compound & theory & remark & dielectric constant κ (static) \\
\hline
a-Ge$_{19}$Te$_{35}$Se$_{46}$ & ML-r2SCAN & a learned potential made the glass & 14 \\